C10H18Cl2CoN6 in P-1 by ML-HSE06 → estimated VBM–CBM gap 4.14 eV